amorphous Ge$_{51}$As$_{16}$Se$_{33}$ by ML-r2SCAN with HSE06's shift (remark: a learned potential made the glass; this method failed a lab check) → estimated Tauc gap 0.60 eV
AgTcO$_4$(001) with a CaTe(100) overlayer by ML-r2SCAN+rVV10 with HSE06 band edges → hole barrier from the film into the substrate 2.41 eV
NiAl(110)/BaWO$_4$(001) interface by ML-r2SCAN+rVV10 (remark: this method failed a lab check) → work of separation W$_{sep}$ 0.60 J/m2
Y3Sc3TaFe2O18 (P4mm) by ML-r2SCAN+U → incompressibility 156 GPa